Neural-network predictions for possibly hypothetical materials (not calculations).

Calculations on orthorhombic Se10O19 in #26 with ML-r2SCAN+rVV10 yield a predicted energy band gap of 3.10 eV.
Calculations on orthorhombic Ag3CuNa in #63 with ML-r2SCAN+rVV10 yield a predicted energy band gap of 0.00 eV.